Estimates, from a fitted model

For each compound: ML-estimated band gap [eV]; ML-estimated Debye characteristic temperature [K]; ML-estimated temperature of fusion [K]
BaSr(IO3)4 | 4.21 222 937
cubic MgC₂O₄ (magnesium oxalate) (Fd-3m, No. 227) | 4.73 571 1068
Al₂Ni₂GeB₂Te₉ | 0.66 210 1020
Tb0.8Dy0.2Tl3Te3 | 0.73 128 1064
Cs₀.₉₅Rb₀.₀₅BiSe₂ | 0.92 157 1090
AgCe₃S₇Si | 2.32 283 1694
Co₀.₀₂Eu₀.₉₈MnSeF | 1.85 246 1498
Rb₂Ge(AsS₃)₂ | 2.19 193 764
rhombohedral Mg₉Sb₄S₁₅ (R3m, No. 160) | 2.46 323 1248
Lu₂CO₅ | 6.01 384 1981
BaCu₂SnSe₂O₂ | 1.73 241 1260
PAgIr₀.₀₃Zr₀.₉₇S₄ | 2.03 224 1214
Zn₀.₇₄Hg₀.₂₆Se | 1.46 225 1425
tetragonal GdV₂BiS₈ (I4₁/amd, No. 141) | 1.04 243 1293
CaMg₂P₁.₅As₀.₅ | 1.90 437 1755
KSr2Nb3O10 | 3.36 436 1756
N0.4C0.6 | 4.59 447 573
ErGa0.8In2.2S6 | 2.12 258 1304
Bi₂Te₂.₃S₀.₇ | 0.25 167 869
Cu₂ZnSn₀.₀₅Ge₀.₉₅S₄ | 2.08 345 1301
CeAg₈O₆ | 1.58 196 1176
Y₂CB₀.₀₂N₁.₉₈O₂ | 4.73 368 2047
Sr₂HfS₂Se₂ | 1.64 248 1721
Sr₃LaSe₃F₃ | 2.82 290 1715
BiCuOS₀.₃₉Se₀.₆₁ | 0.90 259 1224
Ce₀.₈Gd₀.₂V₂SbO₈ | 1.99 420 1596
Cu₁.₆Pt₀.₀₂Zn₁.₂₃Sn₀.₉₈Se₄ | 1.07 243 1112
cubic AlAs₀.₉₉₁N₀.₀₀₉ (F-43m, No. 216) | 2.11 390 1896
Ba₂Tb₀.₈Ce₀.₂C₃O₉F | 4.88 371 1402
YZn₂InTe₅ | 1.21 189 1214
Ag₅AlSe₄ | 1.27 163 1136
Al₀.₃Sc₁.₇O₃ | 6.13 691 2381